Estimated by a model fitted to DFT

surrogate HSE06 predicts that a complex of one Si atom in place of a host Ga atom and the Fe_Ga substitutional defect at nearest-neighbour separation in β-Ga2O3 (remark: shallow levels aren't counted) has a +2/+1 ionization level above the VBM of 0.39 eV.
ML-predicted HSE06 predicts that Li on Al's site next to Nb on Al's site in α-Al2O3 (remark: shallow levels aren't counted) has a E(+2/+1) − E_VBM of 0.46 eV.
ML-HSE06 predicts that the Sn_Hf substitutional defect paired with Fe on the Hf sublattice at nearest-neighbour distance in monoclinic HfO2 (P21/c) (remark: shallow levels aren't counted) has a transition level above valence band (-2/-4) of 4.87 eV.
estimated HSE06 predicts that Ca substituting for C adjacent to interstitial vanadium in 4H-silicon carbide (remark: shallow levels aren't counted) has a (0/+1) defect level above the top of the valence band of 1.68 eV.
ML-estimated HSE06 predicts that a nearest-neighbor pair of a N interstitial and Ca replacing an Al atom in wurtzite AlN (remark: shallow levels aren't counted) has a ε(0/-1) referenced to the valence band edge of 2.76 eV.